Estimates, from a fitted model

For each compound: ML-estimated formation enthalpy per atom [eV/atom]; ML-estimated volume per atom [Å³]; ML-estimated melting point T_m [K]; ML-estimated bulk modulus [GPa]; ML-estimated Vickers hardness H_V [GPa]
KCdBr3, -1.48, 30, 700, 20, 0.395
thallium triiodide, -0.34, 41, 490, 10, 0.411
YClSe, -2.35, 28, 1500, 31, 1.98
chromium trisulfide, -0.63, 17.5, 1100, 49, 4.57
RbSc3GaF13, -3.84, 14.3, 1200, 61, 3.59
CaLu3S3F5, -3.43, 16.2, 1700, 90, 5.1
OsBrN, 0.00, 18.6, 1100, 47, 5.9
Nb3SnPd8, -0.44, 15.5, 1700, 190, 4.37
YGa9Cu3, -0.27, 16.3, 930, 90, 5.4
Br3Ca4Cl2H3, -1.87, 21, 1000, 29, 1.32
Fe0.8Sb1.2O4, -1.66, 11.2, 1700, 190, 9.3
BiI0.9Br0.1, -0.33, 39, 620, 18, 0.55
RbSi2I9Br2, -0.66, 41, 490, 10, 0.89
Sc2Ge2B2Br2O9, -2.59, 14.3, 1400, 75, 6.3
NaAsH3NO3, -1.10, 11.1, 630, 26, 1.36
CaTb2, -0.02, 36, 1200, 28, 0.74
Mg3Se4, -1.20, 23, 1300, 46, 2.07
YCr2Si2, -0.52, 16.3, 1900, 110, 6.2
La3In2I3O6, -2.61, 21, 1600, 50, 3.04
Fd-3m Ta2Ni2O7, -2.42, 10.9, 2100, 200, 10.3
Na3CaLa3O7, -3.01, 15.4, 1900, 90, 4.83
LiNi, -0.05, 11.7, 990, 79, 1.67
ordered Cd0.6Zn0.4, -0.01, 19.2, 580, 51, 0.480
HoInO3, -2.93, 13.9, 2400, 170, 8.7
Si6Ir23, -0.32, 13.9, 2100, 320, 10.2
WC0.807V0.2, -0.22, 11.1, 3000, 380, 23.8
Cu4Sn, -0.03, 13.6, 1100, 120, 4.90
PBr4, -0.44, 33, 310, 9, 0.61
MgCu3NiAu5, -0.15, 14.7, 1200, 150, 3.46
cesium tetrachloroaurate, -1.09, 31, 560, 12, 0.65
LiMnN, -0.58, 10.4, 1400, 90, 6.6